compound  symmetry  method  ρ(300 K) [uOhm cm]
Sc3Nb2Li  P4/mmm  ML-DFT (r2SCAN)  71